Machine-learning estimates for materials that may not exist (not simulated directly):

When La2IrSn6 [Cmmm, #65] is calculated with ML-DFT (r2SCAN), the interband contribution to ε2 at 2 eV is 17.5.